# Approximate values from a learned model for real and hypothetical materials

tetragonal Sn2AgVLa (P4/nmm) / ML-DFT-r2SCAN / minimum unscreened ħω_p over polarizations: 1.27 eV
ZrTiMg2 (P-6m2) / ML-DFT-r2SCAN / minimum unscreened ħω_p over polarizations: 2.14 eV
Mg2ZnSb8 (P4/mmm) / ML-DFT-r2SCAN / minimum unscreened ħω_p over polarizations: 5.30 eV
tetragonal W26Mo8V6HfBa3 (I4mm) / ML-DFT-r2SCAN / minimum unscreened ħω_p over polarizations: 1.75 eV